At7 Bi1 Ca2 Zn3 (P6$_{3}$/mmc, no. 194) / ML-r²SCAN+rVV10 / basal-plane hole effective mass 0.6 mₑ
Br4 K1 Tl1 (I4$_{1}$/a, no. 88) / ML-r²SCAN+rVV10 / basal-plane hole effective mass 5 mₑ
Zn4OF6 (P42/nmc) / ML-r²SCAN / basal-plane hole effective mass 4 mₑ
yttrium oxysulphate (I4$_{1}$/acd, no. 142) / ML-r²SCAN / basal-plane hole effective mass 2.2 mₑ
S12 Si3 Y4 (R3c, no. 161) / ML-r²SCAN / basal-plane hole effective mass 2.6 mₑ
CsLi7Sc8O16 (I-42d) / ML-r²SCAN+rVV10 / basal-plane hole effective mass 2.7 mₑ
Ba5 F1 In3 O12 (P6$_{3}$, no. 173) / ML-r²SCAN+U / basal-plane hole effective mass 11 mₑ
Rb4Na2La2As5P (P-3m1) / ML-r²SCAN / basal-plane hole effective mass 1.4 mₑ